Machine-learning estimates for materials that may not exist (not first-principles results)

Task: estimate the ML-r2SCAN+rVV10 result for O5PV [P21/m, #11].
Answer: mean electron effective mass 3 m_e

Task: estimate the ML-DFT (r2SCAN) result for LiMg2O3Rb [P42/mnm, #136].
Answer: static dielectric constant 9

Q: What does an ML model of a dielectric-dependent hybrid + SOC give for PbSn0.5Ti0.5O3/SrSnO3 on BaHf0.25Ti0.75O3(001) (remark: this method failed a lab check)?
A: The hole barrier from the first layer into the second is 1.4 eV.

Q: What does ML-DFT (r2SCAN) give for CaCoMnSi2 [P-3]?
A: The bulk modulus is 88 GPa.

Q: What does ML-r2SCANh give for Ni4O16Sn5Zr [Cm, #8]?
A: The formation energy is -1.9 eV/atom.

Q: What does ML-hybrid DFT (HSE06) give for an O vacancy defect in Ge2O7Sr3 [Cmc21, #36] (remark: further charges may be stable)?
A: The transition level above valence band (+1/0) is 3.2 eV.

Q: What does ML-r2SCAN+rVV10 give for trigonal BaMg2As2(0001) on tetragonal GeO2(100) (remark: this method failed a lab check)?
A: The work of separation is 0.8 J/m².

Task: estimate the ML-r2SCAN+rVV10 result for the MoN(10−11)–Pt(001) interface (remark: this method failed a lab check).
Answer: work of separation 4.0 J/m²

Q: What does ML-DFT (r2SCAN) give for Co31Fe26Al12B31 glass (remark: a learned potential made the glass)?
A: The formation energy is -0.1 eV/atom.

Q: What does an ML model of the study of adsorption in HSE06+D4 (starting from r2SCAN's structures) give for the Fe3Mn2V4(10-11) surface [P-3m1, #164]?
A: The adsorption energy of OH by HSE06+D4 is -1.9 eV.

Q: What does ML-DFT (r2SCAN) give for the amorphous SiO2/HfO2 interface modified by an oxide layer of 75 at.% Sn and 25 at.% Ho on a cation basis (remark: a learned potential made the glass; this method failed a lab check; the HfO2 is largely crystalline)?
A: The threshold shift is -0.09 V.

Task: estimate the ML-r2SCAN+D4 result for the NbS6Sc2(0001) surface [P-31m, #162].
Answer: surface energy 0.1 J/m2

Q: What does ML-DFT (r2SCAN) give for a neutral Mn vacancy in Pd2MnSi [Pnma] (Mn-rich)?
A: The formation energy is 1.5 eV.

Q: What does ML-BEEF-vdW, on RPBE's structures give for the (01-12) surface of CoRuSi4 [R-3m]?
A: The adsorption energy of Cl by BEEF-vdW is -0.9 eV.

Task: estimate the ML-DFT (r2SCAN) result for Cd3Ga2Ge4O14 [C2].
Answer: mean electron effective mass 0.3 m_e

Task: estimate the ML-r2SCAN+rVV10 with HSE06 band edges result for P63/mmc BN(0001) on R-3m MgB9N(0001).
Answer: valence offset (film less substrate) -1.7 eV

Task: estimate the ML-r2SCAN+rVV10 with HSE06 band edges result for the baddeleyite-type ZrO2(001)–Fe(110) interface.
Answer: electron barrier 1.2 eV

Task: estimate the ML-r2SCANh result for CuGeNb3O10 [P21/c, #14].
Answer: static dielectric constant 31

Q: What does ML-DD-r2SCANH with spin-orbit coupling give for OPS2 [P1, #1]?
A: The predicted band gap is 4.3 eV.

Task: estimate the ML-DFT (r2SCAN) result for Au4CuTa [P4/mmm, #123].
Answer: bulk modulus 168 GPa

Q: What does ML-r2SCAN with HSE06 band edges give for Zr3Cu4Si2 on ZnS(001) (remark: this method failed a lab check)?
A: The electron barrier is 1.1 eV.

Q: What does ML-DFT (r2SCAN) give for CuEuZn3 [I4mm, #107]?
A: The plasma frequency is 4.8 eV.

Q: What does ML-DFT (r2SCAN) give for Nb4O12V [P1, #1]?
A: The bulk modulus is 116 GPa.

Q: What does ML-DFT (r2SCAN) give for Ca4O5Sr [C2/m, #12]?
A: The mean lattice thermal conductivity with one isotope of each element at 300 K by the Boltzmann equation in r2SCAN is 9 W/(m K).

Q: What does ML-DFT (r2SCAN) give for Be3Tl on a ZrO2 substrate, with 2 O/nm² at the interface (remark: a learned potential made the glass; this method failed a lab check)?
A: The effective work function is 3.6 eV.

Q: What does ML-r2SCAN+rVV10 give for the Ba6Ga4Ho2NaTe15(101) surface [I4/mmm, #139]?
A: The surface energy is 0.5 J/m2.

Q: What does ML-r2SCAN+rVV10 give for Fe5Ga2Pt5Sr [F222, #22]?
A: The bulk modulus is 153 GPa.

Q: What does ML-DFT (r2SCAN) give for the CsF4MoO2Rb(201) surface [P4/nmm, #129] (from the bulk band edges)?
A: The ionization energy is 6.7 eV.

Q: What does ML-DFT (r2SCAN) give for C2GaScZr4 [Pmma, #51]?
A: The shear modulus is 81 GPa.

Q: What does ML-r2SCAN+rVV10 give for O6P2Sn [P21/c, #14]?
A: The hole mass is 4 m_e.

Q: What does ML-r2SCAN+rVV10 give for Bi2I30In3Rb10Y5 [R3, #146]?
A: The predicted band gap is 1.6 eV.

Q: What does an ML model of a learned potential give for amorphous Si46Al35La19 oxide?
A: The density is 3.3 g/cm³.